Estimated by a model fitted to DFT

According to estimated HSE06 hybrid DFT, Ca on Ge's site next to interstitial vanadium (V, which isn't a vacancy) in rutile GeO2 (P42/mnm) (remark: shallow levels aren't counted) has a transition level above valence band (0/-1) of 3.55 eV.
According to estimated r2SCAN meta-GGA, migration of the I_O–V_O pair in tetragonal SnO (charge state +3) has a migration barrier of 2.09 eV.
According to surrogate r2SCAN meta-GGA, platinum diffusing interstitially in α-quartz SiO₂ (charge state +1) has a migration barrier of 0.6 eV.
At the ML-estimated HSE06 hybrid DFT level, a silver-on-aluminum substitution complexed with a titanium-on-aluminum substitution in wurtzite AlN shows a binding energy (positive if they attract) (Ag_Al(0) + Ti_Al(+1) → Ag_Al–Ti_Al(+1)) of 0.3 eV.
According to ML-HSE06 hybrid DFT, an yttrium-on-hafnium substitution complexed with a hafnium vacancy in monoclinic HfO₂ (No. 14) (remark: shallow levels aren't counted) has a transition level above valence band (-3/-5) of 2.42 eV.
According to ML-HSE06 hybrid DFT, an indium-on-gallium substitution complexed with a phosphorus-on-gallium substitution in hexagonal GaN has a binding energy (positive if they attract) (In_Ga(0) + P_Ga(0) → In_Ga–P_Ga(0)) of 0.26 eV.
According to ML-predicted HSE06 hybrid DFT, a nitrogen-on-tellurium substitution complexed with fluorine in an interstitial position in ZnTe (No. 216) has a binding energy (positive if they attract) (N_Te(-1) + F_i(+1) → N_Te–F_i(0)) of 1.03 eV.
According to ML-HSE06 hybrid DFT, iron diffusing interstitially in bixbyite Sc₂O₃ (charge state +3) has a migration barrier of 1.67 eV.
According to ML-predicted HSE06 hybrid DFT, a fluorine-on-carbon substitution complexed with a tin-on-silicon substitution in 4H-SiC (remark: shallow levels aren't counted) has a transition level above valence band (0/-1) of 2.93 eV.
According to ML-estimated HSE06 hybrid DFT, migration of the Re_Al–V_Al pair in θ-Al₂O₃ (charge state -1) has a migration barrier of 3.33 eV.
At the ML-HSE06 hybrid DFT level, hydrogen diffusing interstitially in β-Ga₂O₃ (charge state -1) shows a migration barrier of 0.96 eV.
According to surrogate HSE06 hybrid DFT, an arsenic-on-indium substitution complexed with a sulfur-on-oxygen substitution in c-In₂O₃ has a binding energy (positive if they attract) (As_In(0) + S_O(0) → As_In–S_O(0)) of 0.95 eV.
According to ML-predicted HSE06 hybrid DFT, a substitutional tellurium impurity complexed with manganese in an interstitial position in diamond cubic Si (remark: shallow levels aren't counted) has a transition level above valence band (+1/0) of 1.13 eV.
According to ML-HSE06 hybrid DFT, a tantalum-on-molybdenum substitution complexed with a zirconium-on-molybdenum substitution in 2H-MoS₂ has a binding energy (positive if they attract) (Ta_Mo(-1) + Zr_Mo(-2) + h⁺ → Ta_Mo–Zr_Mo(-2)) of -0.37 eV.
According to ML-predicted HSE06 hybrid DFT, a niobium-on-zirconium substitution complexed with a tellurium-on-oxygen substitution in monoclinic ZrO₂ (No. 14) (remark: shallow levels aren't counted) has a transition level above valence band (0/-1) of 4.28 eV.
According to ML-estimated HSE06 hybrid DFT, Fe on B's site next to interstitial Cu in h-BN (P63/mmc) (remark: shallow levels aren't counted) has a transition level above valence band (+1/0) of 2.2 eV.